Machine-learning estimates, not calculations

Q: What does estimated HSE06 give for the Mg_C-Sb_C pair in C (Fd-3m) (remark: shallow levels aren't counted)?
A: The transition level above valence band (0/-1) is 3.69 eV.